Surrogate-model predictions (not first-principles results):

Compound	Functional	Remark	low-frequency dielectric constant
amorphous 68.6TiO2-16.3Ta2O5-10.5WO3-4.7MgO (mol%)	ML-r2SCAN meta-GGA	a learned potential made the glass	23.8
amorphous Ti57Nb23Zr20 oxide	ML-r2SCAN meta-GGA	a learned potential made the glass	28.0